# Approximate values from a learned model for materials that may not exist

Calculations on a neutral sulfur vacancy (V$_{S}$) in trigonal Ra$_3$As$_2$S$_8$ (P$\bar{3}$m1, no. 164) (S-rich) with ML-r²SCAN yield a formation enthalpy of 0.7 eV.
Calculations on a neutral C vacancy in C12H8IN3 (P-1) (C-rich) with ML-r²SCAN yield a formation enthalpy of 0.2 eV.
With ML-r2SCAN+U, we obtain for a neutral O vacancy in Ra3Fe2O7 (I4/mmm) (O-rich) a formation enthalpy of 0.5 eV.
Calculations on a neutral palladium vacancy (V$_{Pd}$) in orthorhombic La$_3$Pd$_5$Si (Imma, no. 74) (Pd-rich) with ML-r²SCAN yield a formation enthalpy of 1.6 eV.
Calculations on a neutral C vacancy in PtC (P-6m2) (C-rich) with ML-r²SCAN yield a formation enthalpy of -0.7 eV.
Calculations on a neutral selenium vacancy (V$_{Se}$) in monoclinic Ag$_3$Cr$_2$Se (C2/m, no. 12) (Se-rich) with ML-r2SCAN+rVV10 yield a formation enthalpy of 2.6 eV.
With ML-r²SCAN, we obtain for a neutral Ca vacancy in CaSc2Al3 (R-3m) (Ca-rich) a formation enthalpy of 1.8 eV.
Calculations on a neutral Ti vacancy in Ti2NbO5 (Pc) (Ti-rich) with ML-r2SCAN+U yield a formation enthalpy of 2.6 eV.
Calculations on a neutral silver vacancy (V$_{Ag}$) in triclinic C$_{15}$H$_{12}$Ag$_2$N$_4$O$_6$S (P$\bar{1}$, no. 2) (Ag-rich) with ML-r²SCAN yield a formation enthalpy of 1.2 eV.
Calculations on a neutral molybdenum vacancy (V$_{Mo}$) in monoclinic Mo$_4$C$_3$ (C2/m, no. 12) (Mo-rich) with ML-r²SCAN yield a formation enthalpy of 1.8 eV.
With ML-r²SCAN, we obtain for a neutral oxygen vacancy (V$_{O}$) in hexagonal HfTi$_5$O$_6$ (P$\bar{6}$2m, no. 189) (O-rich) a formation enthalpy of 5.9 eV.
With ML-r²SCAN, we obtain for a neutral Au vacancy in Ba3Au2Al3 (Cmcm) (Au-rich) a formation enthalpy of 2.1 eV.
With ML-r²SCAN, we obtain for a neutral nickel vacancy (V$_{Ni}$) in tetragonal BaSr$_3$Ni (I4mm, no. 107) (Ni-rich) a formation enthalpy of 0.1 eV.
With ML-r²SCAN, we obtain for a neutral indium vacancy (V$_{In}$) in orthorhombic Sr$_2$PdPtIn$_4$ (Amm2, no. 38) (In-rich) a formation enthalpy of 1.5 eV.
With ML-r²SCAN, we obtain for a neutral oxygen vacancy (V$_{O}$) in tetragonal Pb$_3$CdRh$_4$O$_{14}$ (P4/nmm, no. 129) (O-rich) a formation enthalpy of 0.4 eV.
Calculations on a neutral oxygen vacancy (V$_{O}$) in orthorhombic neodymium scandate (Ibca, no. 73) (O-rich) with ML-r²SCAN yield a formation enthalpy of 6.6 eV.
With ML-r²SCAN, we obtain for a neutral cobalt vacancy (V$_{Co}$) in orthorhombic Co$_2$Sn (Pnma, no. 62) (Co-rich) a formation enthalpy of -0.1 eV.
With ML-r²SCAN, we obtain for a neutral hafnium vacancy (V$_{Hf}$) in trigonal HfInB (P$\bar{3}$m1, no. 164) (Hf-rich) a formation enthalpy of 4.0 eV.
Calculations on a neutral oxygen vacancy (V$_{O}$) in cubic Ca$_6$SnO$_8$ (Fm$\bar{3}$m, no. 225) (O-rich) with ML-r²SCAN yield a formation enthalpy of 5.3 eV.
With ML-r²SCAN, we obtain for a neutral Ru vacancy in Ru5Si3 (P63/mcm) (Ru-rich) a formation enthalpy of 1.0 eV.
Calculations on a neutral Pu vacancy in Pu4Fe3Co16 (P4/mmm) (Pu-rich) with ML-r²SCAN yield a formation enthalpy of 2.8 eV.
With ML-r²SCAN, we obtain for a neutral oxygen vacancy (V$_{O}$) in monoclinic BaIr$_2$O$_5$ (C2/m, no. 12) (O-rich) a formation enthalpy of 2.6 eV.
Calculations on a neutral oxygen vacancy (V$_{O}$) in orthorhombic Sr$_5$Ta$_5$O$_{17}$ (Pnnm, no. 58) (O-rich) with ML-r²SCAN yield a formation enthalpy of 6.2 eV.
With ML-r²SCAN, we obtain for a neutral sulfur vacancy (V$_{S}$) in rhombohedral Sb$_4$Te$_2$S (R$\bar{3}$m, no. 166) (S-rich) a formation enthalpy of 1.7 eV.